Machine-learning estimates for possibly hypothetical materials (not first-principles results):

compound & space group & theory & ∂E$_{g}$/∂p [meV/GPa] \\
\hline
Y$_{2}$VO$_{8}$Nb & I-4m2 & ML-DFT (r2SCAN) & 9 \\
TiAs$_{2}$O$_{6}$F$_{2}$ & P-3m1 & ML-r2SCAN+rVV10 & -5 \\
Au2ZrLiF8 & P2/m, No. 10 & ML-r2SCAN+U & -6 \\
Ba3Se2O9 & Cc & ML-DFT (r2SCAN) & 38 \\
C$_{9}$H$_{6}$FBrO$_{3}$Mo & P-1 & ML-r2SCAN+rVV10 & -45 \\
Hf$_{3}$Se$_{2}$S$_{4}$ & C2/m & ML-r2SCAN+rVV10 & -125 \\
HgAg$_{4}$ThSrP$_{2}$N$_{2}$ & R-3m & ML-r2SCAN+rVV10 & 10 \\
RaLuFe$_{4}$O$_{7}$ (radium lutetium iron oxide) & Pmmn & ML-r2SCAN+U & -7 \\
ZnInO$_{4}$ (zinc indium oxide) & I-43m & ML-r2SCAN+U & -8 \\
Ba$_{5}$As$_{2}$OTe & P4/mmm & ML-r2SCAN+rVV10 & -43 \\
Ge$_{3}$H$_{6}$N$_{8}$Na$_{2}$O$_{4}$ & P2$_{1}$/m & ML-r2SCAN+rVV10 & 62 \\
Cs$_{2}$AgZnS$_{5}$C$_{5}$N$_{5}$ & Pmn2$_{1}$ & ML-DFT (r2SCAN) & -75 \\
Sc$_{3}$Ag$_{3}$Sb$_{4}$ (scandium silver antimonide) & I-43d & ML-DFT (r2SCAN) & 0 \\
Tl$_{3}$S$_{8}$ (thallium sulfide) & P2$_{1}$/c & ML-DFT (r2SCAN) & -58 \\
Sr2CaTe3 & P-3m1 & ML-r2SCAN+rVV10 & -68 \\
CrOC & C2/m & ML-DFT (r2SCAN) & -11 \\
WSb$_{2}$Se$_{6}$ & P-1 & ML-DFT (r2SCAN) & -87 \\
AlFe$_{3}$B$_{2}$PtO$_{11}$ & R3 & ML-r2SCAN+U & 13 \\
CdZrFr$_{2}$B$_{2}$F$_{14}$ & P-1 & ML-DFT (r2SCAN) & 78 \\
Y$_{2}$ZrSe$_{5}$ (yttrium zirconium selenide) & Pnma & ML-DFT (r2SCAN) & -19 \\
Cs3Sr4Al6AtO14 & P63 & ML-r2SCAN+rVV10 & 62 \\
C$_{7}$H$_{12}$N$_{2}$O$_{2}$ & P-1 & ML-r2SCAN+rVV10 & -64 \\
Ni$_{15}$Sc$_{2}$Na$_{14}$Cs$_{7}$O$_{33}$ & P3m1 & ML-r2SCAN+U & -6 \\